Neural-network predictions for materials that may not exist (not simulated directly).

Calculations on TaTlSbAsO$_{6}$ (space group P2$_{1}$, monoclinic) with ML-r2SCAN+U yield a Debye temperature Θ$_{D}$ based on the mean phonon frequency ⟨ω⟩ of 615 K.
With ML-r2SCAN, we obtain for Hf$_{3}$Cu$_{18}$Hg$_{3}$W$_{7}$S$_{32}$ (space group P4$_{2}$nm, tetragonal) a Debye temperature Θ$_{D}$ based on the mean phonon frequency ⟨ω⟩ of 403 K.
With ML-r2SCAN+U, we obtain for CaCoSn$_{2}$O$_{6}$ (space group C2/c, monoclinic) a Debye temperature Θ$_{D}$ based on the mean phonon frequency ⟨ω⟩ of 655 K.
With ML-r2SCAN+U, we obtain for ordered Mg$_{0.4}$Zn$_{0.6}$TiO$_{3}$ (space group Cc, monoclinic) a Debye temperature Θ$_{D}$ based on the mean phonon frequency ⟨ω⟩ of 726 K.
Calculations on Tl3Mo2Cl9 (space group P63/mmc) with ML-r2SCAN+U+rVV10 yield a Debye temperature Θ$_{D}$ based on the mean phonon frequency ⟨ω⟩ of 273 K.
With ML-r2SCAN, we obtain for ZrPdAs (space group F-43m) a Debye temperature Θ$_{D}$ based on the mean phonon frequency ⟨ω⟩ of 264 K.
Calculations on MnSc2GeO6 (space group R3) with ML-r2SCAN yield a Debye temperature Θ$_{D}$ based on the mean phonon frequency ⟨ω⟩ of 711 K.
Calculations on Sr$_{2}$ZnP$_{2}$ (space group Ibam, orthorhombic) with ML-r2SCAN+rVV10 yield a Debye temperature Θ$_{D}$ based on the mean phonon frequency ⟨ω⟩ of 312 K.
With ML-r2SCAN+rVV10, we obtain for SiP$_{4}$Se$_{8}$ (space group F$\bar{4}$3m, cubic) a Debye temperature Θ$_{D}$ based on the mean phonon frequency ⟨ω⟩ of 352 K.
With ML-r2SCAN, we obtain for LaV$_{2}$Ge$_{20}$ (space group Fd$\bar{3}$m, cubic) a Debye temperature Θ$_{D}$ based on the mean phonon frequency ⟨ω⟩ of 327 K.
With ML-r2SCAN, we obtain for Ca$_{2}$AlGeAs (space group P2$_{1}$/m, monoclinic) a Debye temperature Θ$_{D}$ based on the mean phonon frequency ⟨ω⟩ of 331 K.
Calculations on Tb$_{4}$MnPtPbO$_{12}$ (space group P$\bar{3}$1c, trigonal) with ML-r2SCAN+rVV10 yield a Debye temperature Θ$_{D}$ based on the mean phonon frequency ⟨ω⟩ of 642 K.